{"compound": "KTl2ScCl6(0001) slab", "space_group": "R-3, no. 148", "system": "from the bulk band edges", "method": "ML-DFT-HSE06", "VBM depth below vacuum [eV]": 6.89}